These calculated values have been blurred a little, so none is exact

Compound	System	Method	Remark	Thermodynamic charge transition level (+1/-1) from the valence band [eV]
zinc-blende ZnSe	Cl_Se-V_Se complex	approximate HSE06	the host may rearrange around Cl_Se–v_Se(+1); the host may rearrange around Cl_Se–v_Se(-1)	2.03